Machine-learned estimates follow: all values approximate what the named method would give, and none is a calculation or measurement. Some random noise has been added.

The table lists the ML-r2SCAN segregation energy per atom (most stable interface position minus a position inside the semiconductor) for magnesium substituting for Ge at the interface between Zr3Au and Ge(001) (remark: an idealized interface) as about -2.24 eV.
At the ML-r2SCAN level, the segregation energy (dopant energy at the best interface site minus that inside the semiconductor) for the boron-on-Ge substitution where Mo (bcc) meets Ge(110) (remark: an idealized interface) is -1.42 eV.
Our ML-r2SCAN estimate of the minimum segregation energy (interface minus semiconductor interior, at the most favourable site) for a single scandium interstitial at the Si(001) face beneath a layer of Na (bcc) (remark: an idealized interface) is -1.8 eV.
The ML-r2SCAN functional places the interfacial segregation energy for an extra ruthenium atom between lattice sites at the plane of contact between CuS2 and Si(110) (remark: an idealized interface) at -1.2 eV.
